Crystal	Space group	System	Functional	Remark	(0/−1) CTL above the VBM [eV]
monoclinic S3SeZr2	No. 12	niobium incorporated on the zirconium sublattice	ML-r2SCAN+rVV10 with HSE06 band edges	further charges may be stable	1.25
monoclinic Li3O4Ta	No. 15	zirconium incorporated on the tantalum sublattice	ML-r2SCAN with HSE06 band edges	further charges may be stable	1.27
orthorhombic BPS4	No. 23	scandium incorporated on the boron sublattice	ML-DD-RSH-CAM	further charges may be stable	3.27
PtP2	Pa-3	Ge on P's site	ML-DD-RSH-CAM	further charges may be stable	0.00
Cd3ZnTe4	P-43m	Li on Cd's site	ML-r2SCAN+rVV10 with HSE06 band edges	further charges may be stable	0.07
cubic GaP	No. 216	silicon incorporated on the phosphorus sublattice	ML-DFT-HSE06	further charges may be stable	0.21
monoclinic Na4O8Pt3Ti	No. 12	mercury incorporated on the oxygen sublattice	ML-DFT-HSE06	further charges may be stable	1.18
RhSi	P213	Al on Si's site	ML-DFT-HSE06	further charges may be stable	0.02